Within ML-r2SCAN+rVV10 with HSE06 band edges, the tetragonal BaS₃(001)/cubic BP(110) interface is found to have a barrier height for holes going from BaS₃ to BP of -0.66 eV.
Within ML-r2SCAN+rVV10 with HSE06 band edges, the cubic GaSb(111)A/orthorhombic CaTiO₃(001) interface is found to have a barrier height for holes going from GaSb to CaTiO₃ of 3.85 eV.